compound & space group & method & result \\
\hline
CrPbTeO$_6$ & No. 5 & ML-r2SCAN & electron band mass 10.6 m_0 \\
Ni$_3$MnSr$_2$As$_4$ & No. 115 & ML-HSE06 & predicted energy gap 0.00 eV \\